Surrogate-model predictions for known or invented materials (not simulated directly)

Sn (space group #141), dilute Cr impurity by ML-r2SCAN => E<sub>sol</sub> relative to the pure solute element 0.97 eV
ErCuS<sub>2</sub> (space group #62), Hf<sub>Cu</sub> by ML-r2SCAN with HSE06 band edges (remark: further charges may be stable; 4f levels left out) => (0/-1) charge transition level above the VBM 2.52 eV
Y<sub>12</sub>Fe<sub>6</sub>Ni<sub>9</sub>Sn<sub>2</sub> (space group #187) by ML-r2SCAN => bare plasma frequency ω<sub>pl</sub> 1.74 eV
FeRhO3 (space group R3m) by ML-HSE06, on the structure from r2SCAN => HSE06 electronic dielectric constant 7.40
Mg<sub>2</sub>PtO<sub>4</sub> (space group #91), (111) face by ML-r2SCAN => surface energy 1.84 J/m2
FePd<sub>5</sub>Cu<sub>6</sub> (space group #71), (001) face by ML-r2SCAN => surface energy 1.68 J/m2
Cd<sub>2</sub>HgAs<sub>2</sub> (space group #73), (011) face by ML-r2SCAN => surface energy 0.36 J/m2
Os(0001) coating on YPO<sub>4</sub>(100) by ML-r2SCAN+rVV10 with HSE06 band edges => E<sub>c</sub> − E<sub>F</sub> at the interface 3.90 eV
La<sub>2</sub>Gd<sub>2</sub>In<sub>2</sub>N (space group #10) by ML-r2SCAN+rVV10 => shear modulus 30.8 GPa
SrBiVO<sub>5</sub> (space group #61), (010) face by an ML model of the study of adsorption in HSE06 (starting from r2SCAN's structures) => E<sub>ads</sub> of OH (HSE06) 2.02 eV
CaTh<sub>2</sub>VN<sub>4</sub> (space group #10), (111) face by ML-r2SCAN => work function Φ 2.03 eV
Fm-3m Pt(111) on I4/mcm Ta5Ge3(211) by ML-r2SCAN+rVV10 (remark: this method failed a lab check) => work of interfacial separation 5.03 J/m2